Rough figures, taken from calculations and perturbed at random

A boron–calcium defect pair (B_Ga–Ca_Ga) in hexagonal GaN was studied in approximate hybrid DFT (HSE06), where its binding energy (positive if they attract) (Fermi level at the conduction band's bottom) equals 0.49 eV.

Within approximate hybrid DFT (HSE06), an oxygen–silicon defect pair (O_N–Si_B) in hexagonal BN is found to have a binding energy (positive if they attract) (O_N(+1) + Si_B(-1) → O_N–Si_B(0)) of 2.26 eV.

A vacancy–hydrogen defect pair (V_O–H_i) in baddeleyite-type HfO2 was studied in approximate hybrid DFT (HSE06), where its binding energy (positive if they attract) (v_O(-1) + H_i(-1) → v_O–H_i(-2)) equals 0.62 eV.

Within approximate hybrid DFT (HSE06), the arsenic–vacancy pair (As_Si–V_Si) in diamond cubic Si is found to have a binding energy (positive if they attract) (between neutral defects) of 1.59 eV.

Within approximate hybrid DFT (HSE06), a lithium–sulfur defect pair (Li_Ga–S_O) in monoclinic Ga2O3 is found to have a binding energy (positive if they attract) (Li_Ga(-2) + S_O(0) → Li_Ga–S_O(-2)) of 0.21 eV.

Within approximate hybrid DFT (HSE06), a gallium–scandium defect pair (Ga_Hf–Sc_Hf) in Hf1 O4 Zr1 (Pc) (ordered mixed crystal) is found to have a binding energy (positive if they attract) (Ga_Hf(-1) + Sc_Hf(-1) → Ga_Hf–Sc_Hf(-2)) of -0.47 eV.

Mg on Al's site next to interstitial H in wurtzite AlN (P63mc) was studied in approximate hybrid DFT (HSE06), where its binding energy (positive if they attract) (between neutral defects) equals 4.81 eV.

A phosphorus–vacancy defect pair (P_Si–V_Si) in alpha-quartz SiO2 was studied in approximate hybrid DFT (HSE06) (remark: P_Si–v_Si(-1) has rearranged away from the named sites; the host may rearrange around P_Si–v_Si(-1); the host may rearrange around v_Si(-2)), where its binding energy (positive if they attract) (P_Si(+1) + v_Si(-2) → P_Si–v_Si(-1)) equals 3.6 eV.